At the ML-r2SCAN meta-GGA level, non-crystalline SiNO (atomic ratio Si:N:O = 75:20:5, density 2.511 g/cm³) (remark: a learned potential made the glass) shows a static relative permittivity of 15.3.
At the ML-r2SCAN meta-GGA level, non-crystalline SiCOH (atomic ratio Si:C:O:H = 18:18:5:59, density 2.290 g/cm³) (remark: a learned potential made the glass) shows a static relative permittivity of 6.08.
According to ML-r2SCAN meta-GGA, non-crystalline Hf–Si–Bi–O (25 at.% Hf, 5.8 at.% Si, 3 at.% Bi and 66.2 at.% O) (remark: a learned potential made the glass) has a static relative permittivity of 16.4.
At the ML-r2SCAN meta-GGA level, non-crystalline AgSiSeS (atomic ratio Ag:Si:Se:S = 48:22:25:5) (remark: a learned potential made the glass) shows a static relative permittivity of 16.9.
At the ML-r2SCAN meta-GGA level, non-crystalline AlNO (atomic ratio Al:N:O = 46:47:7, density 2.878 g/cm³) (remark: a learned potential made the glass) shows a static relative permittivity of 8.5.
According to ML-r2SCAN meta-GGA, amorphous Hf89Al11 oxynitride with 66% N (remark: a learned potential made the glass) has a static relative permittivity of 24.5.
According to ML-r2SCAN meta-GGA, amorphous Sn58Zn33Al9 oxide (remark: a learned potential made the glass) has a static relative permittivity of 14.1.
According to ML-r2SCAN meta-GGA, amorphous Si78Al22 oxynitride with 18% N (remark: a learned potential made the glass) has a static relative permittivity of 5.31.
At the ML-r2SCAN meta-GGA level, non-crystalline Ga–Y–Sn–O (24.1 at.% Ga, 12.6 at.% Y, 2.8 at.% Sn and 60.6 at.% O) (remark: a learned potential made the glass) shows a static relative permittivity of 14.0.
At the ML-r2SCAN meta-GGA level, non-crystalline Bi–Zr–Si–O (16.6 at.% Bi, 13 at.% Zr, 6.5 at.% Si and 63.9 at.% O) (remark: a learned potential made the glass) shows a static relative permittivity of 20.9.
At the ML-r2SCAN meta-GGA level, amorphous As44S56 (remark: a learned potential made the glass) shows a static relative permittivity of 9.2.
At the ML-r2SCAN meta-GGA level, amorphous Fe58Si24La9B9 oxynitride with 9% N (remark: a learned potential made the glass) shows a static relative permittivity of 11.7.
At the ML-r2SCAN meta-GGA level, non-crystalline SiN₀.₉₆₁ (density 2.637 g/cm³) (remark: a learned potential made the glass) shows a static relative permittivity of 9.7.
According to ML-r2SCAN meta-GGA, amorphous Nb44La34P22 oxide (remark: a learned potential made the glass) has a static relative permittivity of 17.4.
At the ML-r2SCAN meta-GGA level, non-crystalline Ge–Sn–In–O (14.7 at.% Ge, 10.2 at.% Sn, 10.2 at.% In and 65 at.% O) (remark: a learned potential made the glass) shows a static relative permittivity of 12.2.
According to ML-r2SCAN meta-GGA, non-crystalline Si–Zr–B–O (27.8 at.% Si, 4.7 at.% Zr, 1 at.% B and 66.5 at.% O) (remark: a learned potential made the glass) has a static relative permittivity of 4.84.
At the ML-r2SCAN meta-GGA level, non-crystalline Ta–Si–Ga–Al–O (10.8 at.% Ta, 8.8 at.% Si, 8.1 at.% Ga, 6.1 at.% Al and 66.1 at.% O) (remark: a learned potential made the glass) shows a static relative permittivity of 9.1.
According to ML-r2SCAN meta-GGA, non-crystalline Zn–Nb–Al–O–N (33.6 at.% Zn, 6.9 at.% Nb, 5.5 at.% Al, 43.7 at.% O and 10.3 at.% N) (remark: a learned potential made the glass) has a static relative permittivity of 15.1.
At the ML-r2SCAN meta-GGA level, non-crystalline Si–Al–O–N (33.1 at.% Si, 5 at.% Al, 38.4 at.% O and 23.5 at.% N) (remark: a learned potential made the glass) shows a static relative permittivity of 6.04.
At the ML-r2SCAN meta-GGA level, non-crystalline Hf–Si–Zr–O–N (22.6 at.% Hf, 8.4 at.% Si, 5.5 at.% Zr, 44.4 at.% O and 19 at.% N) (remark: a learned potential made the glass) shows a static relative permittivity of 18.7.
According to ML-r2SCAN meta-GGA, amorphous In67Sn20Al13 oxide (remark: a learned potential made the glass) has a static relative permittivity of 15.1.
According to ML-r2SCAN meta-GGA, non-crystalline P–Al–O (17.2 at.% P, 15.9 at.% Al and 66.9 at.% O) (remark: a learned potential made the glass) has a static relative permittivity of 4.96.
At the ML-r2SCAN meta-GGA level, non-crystalline Sn–In–Al–Zn–O (22.2 at.% Sn, 9.7 at.% In, 2.5 at.% Al, 1.4 at.% Zn and 64.2 at.% O) (remark: a learned potential made the glass) shows a static relative permittivity of 14.8.
According to ML-r2SCAN meta-GGA, non-crystalline Zr–B–Hf–O–N (20.2 at.% Zr, 11.5 at.% B, 7.9 at.% Hf, 33.8 at.% O and 26.5 at.% N) (remark: a learned potential made the glass) has a static relative permittivity of 21.7.